Properties predicted by machine learning for known or invented materials (not simulated directly)

crystal & space group & case & method & result \\
\hline
rhombohedral LaZnPSe & R3m, No. 160 & carriers: both & ML-HSE06 with spin-orbit coupling where it matters, averaged at 300 K & HSE06 mean hole effective mass m$_{h}$* 0.61 m_e \\
monoclinic NbSiO$_{4}$ & P2/c, No. 13 & - & ML-r²SCAN+U & effective mass of a hole (m*$_{h}$) 5.9 m_e \\
rhombohedral AgYNa$_{2}$F$_{6}$ & R3, No. 146 & - & ML-DFT (r2SCAN) & effective mass of a hole (m*$_{h}$) 23.1 m_e \\
Sr2MoAs4W3O24 & I-4m2 & - & ML-DFT (r2SCAN) & effective mass of a hole (m*$_{h}$) 8.0 m_e \\
hexagonal ammonium chloride & P-62m, No. 189 & - & ML-r²SCAN+rVV10 & effective mass of a hole (m*$_{h}$) 3.17 m_e \\
SnV2O7 & P21/c & - & ML-DFT (r2SCAN) & effective mass of a hole (m*$_{h}$) 9.8 m_e \\
tetragonal Cd$_{4}$GeSe$_{5}$ & I4, No. 79 & - & ML-r²SCAN+rVV10 & effective mass of a hole (m*$_{h}$) 0.50 m_e \\
rhombohedral Mn$_{8}$Y$_{6}$Ca$_{2}$O$_{27}$ & R3, No. 146 & - & ML-r²SCAN+U & effective mass of a hole (m*$_{h}$) 3.5 m_e \\
O10H8CoN2F2 & C2/c & - & ML-r²SCAN+rVV10 & effective mass of a hole (m*$_{h}$) 27.3 m_e \\
monoclinic Au$_{4}$NaCsAs$_{2}$ & Cm, No. 8 & - & ML-r²SCAN+rVV10 & effective mass of a hole (m*$_{h}$) 0.51 m_e \\
rhombohedral HfGa$_{2}$ZnO$_{6}$ & R3, No. 146 & - & ML-DFT (r2SCAN) & effective mass of a hole (m*$_{h}$) 3.24 m_e \\
monoclinic YAg$_{2}$PS$_{4}$ & Cm, No. 8 & - & ML-DFT (r2SCAN) & effective mass of a hole (m*$_{h}$) 0.84 m_e \\
monoclinic Co$_{2}$Ca$_{2}$Sr$_{2}$F$_{13}$ & P2/m, No. 10 & - & ML-r²SCAN+rVV10 & effective mass of a hole (m*$_{h}$) 41 m_e \\
C8H8OS2 & P21 & - & ML-r²SCAN+rVV10 & effective mass of a hole (m*$_{h}$) 6.5 m_e \\
monoclinic V$_{4}$LuYNa$_{6}$O$_{16}$ & C2/c, No. 15 & - & ML-DFT (r2SCAN) & effective mass of a hole (m*$_{h}$) 9.7 m_e \\
monoclinic NbNaO$_{2}$Br$_{2}$ & P2$_{1}$/m, No. 11 & - & ML-DFT (r2SCAN) & effective mass of a hole (m*$_{h}$) 2.10 m_e \\
tetragonal Zr$_{4}$SrBa$_{3}$O$_{12}$ & I4mm, No. 107 & - & ML-DFT (r2SCAN) & effective mass of a hole (m*$_{h}$) 2.37 m_e \\
triclinic AlCuBr$_{3}$Cl & P1, No. 1 & - & ML-r²SCAN+rVV10 & effective mass of a hole (m*$_{h}$) 8.1 m_e \\
monoclinic Zn$_{3}$TiZrHfN$_{6}$ & C2/m, No. 12 & - & ML-DFT (r2SCAN) & effective mass of a hole (m*$_{h}$) 0.61 m_e \\
monoclinic sodium tellurate dihydrate & C2/c, No. 15 & - & ML-r²SCAN+rVV10 & effective mass of a hole (m*$_{h}$) 15.8 m_e \\
monoclinic BaRb$_{2}$O$_{2}$ & C2, No. 5 & - & ML-r²SCAN+rVV10 & effective mass of a hole (m*$_{h}$) 3.7 m_e \\
monoclinic OsGdSr$_{2}$O$_{6}$ & C2/m, No. 12 & - & ML-DFT (r2SCAN) & effective mass of a hole (m*$_{h}$) 2.78 m_e \\
monoclinic Zn$_{3}$AsAt$_{3}$ & Pm, No. 6 & - & ML-r²SCAN+rVV10 & effective mass of a hole (m*$_{h}$) 0.43 m_e \\
trigonal NpNa$_{3}$O$_{4}$ & P3m1, No. 156 & - & ML-DFT (r2SCAN) & effective mass of a hole (m*$_{h}$) 15.7 m_e \\
Li3B3TeS7O30 & C2/m & - & ML-DFT (r2SCAN) & effective mass of a hole (m*$_{h}$) 18.3 m_e \\
rhombohedral OsNi$_{13}$O$_{14}$ & R-3, No. 148 & - & ML-r²SCAN+U & effective mass of a hole (m*$_{h}$) 6.1 m_e \\
TlPb2O2I & P21/m & - & ML-r²SCAN+rVV10 & effective mass of a hole (m*$_{h}$) 1.62 m_e \\
trigonal Na$_{2}$CsAt$_{3}$ & P-3m1, No. 164 & - & ML-r²SCAN+rVV10 & effective mass of a hole (m*$_{h}$) 1.63 m_e \\
monoclinic GaHg$_{2}$Cl$_{5}$ & P2, No. 3 & - & ML-r²SCAN+rVV10 & effective mass of a hole (m*$_{h}$) 2.29 m_e \\
monoclinic Cu$_{6}$CoFe$_{2}$Ga$_{6}$O$_{18}$ & C2/m, No. 12 & - & ML-r²SCAN+U & effective mass of a hole (m*$_{h}$) 8.5 m_e \\
monoclinic Al$_{2}$Ca$_{3}$Sb$_{4}$ & C2/c, No. 15 & - & ML-r²SCAN+rVV10 & effective mass of a hole (m*$_{h}$) 0.239 m_e \\
orthorhombic Fe$_{2}$Ga$_{6}$SeI$_{2}$O$_{22}$ & Amm2, No. 38 & - & ML-r²SCAN+rVV10, averaged at 300 K & avg. m$_{h}$* 3.9 m_e \\